Approximate values from a learned model for materials that may not exist (not first-principles results):

[ML-r2SCAN+rVV10] Ca7Cd4As4S5 in No. 166, Va_{S}⁰ center, under sulfur-rich conditions: defect formation enthalpy ΔH_f = 5.6 eV
[an ML model of a learned potential] melt-quenched amorphous (SiO2)0.621(Y2O3)0.2(Sc2O3)0.179: density ρ = 3.6 g/cc